Estimates, from a fitted model

For each compound: ML-estimated Debye characteristic temperature [kelvins]; ML-estimated bulk modulus B [gigapascals]; ML-estimated volume per atom [Å³]
BaSi3Ni0.15Pd0.85 360, 78, 19.68
RbNi2S2 230, 40, 19.69
ZrP2WSe9 174, 22, 26.6
MgSrNa 207, 16, 37.5
Nb0.92Ta0.08C0.87 694, 280, 11.54
Re0.93Ru0.07 414, 370, 14.59
OTaTi 421, 220, 13.05
Mo8Mg41 354, 52, 21.1
YSi3 468, 90, 17.66
Ti1.9Mn1.1 (P63/mmc, No. 194) 441, 130, 15.00
SrTiCu (Im-3m, No. 229) 209, 35, 25.7
Zn0.27Fe0.73Al2O4 719, 210, 9.62
SrGdAgSe3 214, 50, 25.7
Ti0.85Al0.15 443, 100, 17.09
Pb0.9Sb0.1 100, 39, 30.2
Ti4.47Re0.53B3 664, 200, 11.89